A machine-learned model estimated all of the following values to approximate the stated functional; they are not calculations or measurements. Some random noise has been added.

Question: For the C_Y substitutional defect next to one N atom in place of a host O atom in Y2O3 (Ia-3) (remark: all defects neutral), what is the binding energy in estimated HSE06? Answer: 5.7 eV.
This section concerns the 1NN complex of Be occupying one Ga site with the N-on-As substitution in In0.5Ga0.5As, with In and Ga in alternate (001) planes (the real alloy is mostly random) (remark: all defects neutral), whose binding energy in estimated HSE06 is about 0.32 eV.
Estimated pair binding energy (neutral charge states, negative if unbound) for the nearest-neighbour configuration of the Na_i defect and interstitial Cu in bulk 2H-WS2 (estimated HSE06): 0.8 eV.
Next is a single Ag interstitial adjacent to one Ag atom in place of a host Mo atom in MoS2 (P63/mmc), where estimated HSE06 puts the pair binding energy (energy of the isolated neutral defects minus that of the neutral pair) at 1.42 eV.
Question: For one La atom in place of a host Zn atom as a nearest neighbour of one Na atom in an interstitial position in ZnS, what is the pair binding energy (energy of the isolated neutral defects minus that of the neutral pair) in estimated HSE06? Answer: 0.0 eV.
Density functional theory with estimated HSE06 puts the neutral binding energy (referenced to the two isolated neutral defects, positive if pairing is favoured) for a pair of adjacent defects in SiC (F-43m) comprising Pt on the Si sublattice and the Pd interstitial at about 2.69 eV.
Estimated HSE06 predicts the neutral binding energy (referenced to the two isolated neutral defects, positive if pairing is favoured) for a single Li interstitial with substitutional Te on the O site as its nearest neighbour in MgO (Fm-3m) to be 0.24 eV.
Next is a pair of adjacent defects in BeO (P63mc) comprising the O monovacancy and the Hf-on-Be substitution, where estimated HSE06 puts the binding energy (drop in energy from two distant neutral defects to one neutral pair) at 0.3 eV.
In the case of the Hf interstitial directly beside a single H interstitial in hexagonal La2O3 (remark: all defects neutral), the defect-defect binding energy from estimated HSE06 is 1.6 eV.
Checked the estimated HSE06 defect-pair binding energy (all species neutral, positive for attraction) for wurtzite ZnO containing N at a site normally held by O and interstitial Fe as nearest neighbours and got 2.43 eV.
For reference, the estimated HSE06 pair dissociation energy (energy needed to split the neutral pair into isolated neutral defects) for a complex of one Sc atom in place of a host W atom and an interstitial vanadium atom at nearest-neighbour separation in WSe2 (P63/mmc) is about 2.09 eV.
For the neutral complex binding energy of the Nb-on-Al substitution and the W_i defect on neighbouring sites in AlN (P63mc), estimated HSE06 yields 1.10 eV.
For a system consisting of an extra Hf atom between lattice sites and the As monovacancy side by side in AlAs (remark: all defects neutral), the estimated HSE06 pairwise binding energy is 2.3 eV.
The estimated HSE06 data give the binding energy (neutral pair relative to its separate neutral parts, positive if bound) for the 1NN complex of Br at a site normally held by O with Hf occupying one Ga site in Ga2O3 (C2/m) as about -0.6 eV.
